A fitted model's guesses for real and hypothetical materials:

We ran ML-HSE06 on GeSY₂ (P4/mmm) and found that its predicted electronic band gap is 0.00 eV.
When Ag₂₂Au₄Ni (F-43m) is calculated with ML-r²SCAN, the bulk modulus is 112 GPa.
When Al₃O₇P (C2) is calculated with ML-r²SCAN, the predicted electronic band gap is 5.70 eV.
When dilute boron at a substitutional site in P (Cmce) is calculated with ML-r²SCAN+rVV10, the impurity solution energy relative to its pure element is 0.88 eV.
When Co₃Cu₃H₂ (P-3m1) is calculated with ML-r²SCAN, the predicted electronic band gap is 0.00 eV.
We ran ML-r²SCAN+rVV10 on GaTe monolayer in contact with Zr(0001) and found that its ideal work of separation (unrelaxed) is 2.22 J/m^2.
We ran ML-r²SCAN on CdRh₂Si₂Th (P-3m1) and found that its shear modulus G is 51 GPa.
We ran ML-r²SCAN+rVV10 with HSE06 band edges on a film of tetragonal Mo₃B₂(100) on InSe(0001) [P-6m2] (remark: this method failed a lab check) and found that its ΦBn is 0.60 eV.
We ran ML-PBEsol on Ca₂Mg₉Ni₃Sb₇ (I-43m) and found that its electron-phonon resistivity at 300 K is 71 μΩ·cm.
When the TiNi/CdSe(000-1) contact is calculated with ML-r²SCAN, the specific interfacial energy is -0.21 J/m^2.
When non-crystalline La₀.₄₈Si₀.₃Mg₀.₂₂Ox is calculated with ML-r²SCAN (remark: a learned potential made the glass), the predicted electronic gap counting tail states is 4.30 eV.
When hydrogen at an interstitial site in Ag₂GaInSe₂Te₂ (C2) is calculated with an ML model of the study of a defect (r²SCAN+rVV10, against HSE06's band edges) (remark: further charges may be stable), the defect formation enthalpy at mid-gap EF under the growth conditions most favourable to the defect is 1.46 eV.
We ran ML-r²SCAN on NbPt₄Rh₅ (P4/mmm) and found that its formation energy is -0.27 eV/atom.
We ran ML-r²SCAN on GeNi₂Rh (Fmmm) (remark: without LO-TO splitting) and found that its highest optical phonon frequency at Γ is 279 1/cm.
When a nitrogen substitutional on oxygen in Gd₁₂HfO₂₀ (I23) (at the defect's most favorable μ limit) is calculated with ML-r²SCAN with HSE06 band edges (remark: further charges may be stable), the formation energy with the Fermi level at midgap is 1.48 eV.
When SnS₂ monolayer in contact with ZrSiTe is calculated with ML-r²SCAN+rVV10, the ideal work of separation (unrelaxed) is 0.23 J/m^2.